Estimates, from a fitted model

Moreover, CsBrCl2 has an ML-estimated ΔH_f of -1.26 eV/atom.
By comparison, the ML-estimated formation energy of RbZnI3 is -1.18 eV per atom.
Actually the ML-estimated formation enthalpy of Sn3O5 is -1.87 eV/atom.
"SrB6Pt","ML-estimated formation enthalpy","-0.60 eV/atom"
Actually the ML-estimated ΔH_f of K2CdI2Br2 is -1.45 eV/atom.
Right, the ML-estimated formation enthalpy of Cl12Cs4CuIn2 is -1.78 eV/atom.
HoBrO — ML-estimated enthalpy of formation: -3.3 eV/atom
ZrF2 (I4/mmm) is known to have a room-temperature ML-estimated energy of formation of -3.32 eV/atom.